Approximate values from a learned model for known or invented materials (not first-principles results).

We ran ML-HSE on a Ba self-interstitial in Ba2Ge in Pnma, orthorhombic (remark: further charges may be stable) and found that its (0/+) thermodynamic transition level above the valence band edge is 0.3 eV. We ran ML-r2SCAN+rVV10 on Ba2MnSe3 in Pnma, orthorhombic and found that its modulus of elasticity in shear is 23 GPa. When Zr-site Sc in Ba2ZrSiO6 in Fm-3m, cubic is calculated with ML-r2SCAN with HSE06 band edges (remark: further charges may be stable), the (−/0) thermodynamic transition level above the valence band edge is 0.6 eV. When Pa2HfSiAs2 in Pmmn, orthorhombic is calculated with ML-r²SCAN, the predicted bandgap energy is 0.0 eV. We ran ML-r2SCAN+rVV10 on Ge13Sb5Se69Te13 glass (remark: a learned potential made the glass) and found that its volumetric mass density is 4.6 g/cc. We ran ML-HSE06 with spin–orbit coupling on the junction between AlxIn1−xP (x = 0.75) and GaAs grown on GaAs(001) (remark: this method failed a lab check) and found that its valence band offset ΔEv (positive if lower in GaAs) is -0.8 eV. When the (001) surface of Mn6ZnGa in P4/mmm is calculated with ML-r²SCAN, the work function is 4.1 eV. When a missing La atom in La2MoO6 in I41/acd, tetragonal is calculated with ML-HSE (remark: further charges may be stable), the (0/+) thermodynamic transition level above the valence band edge is 1.5 eV.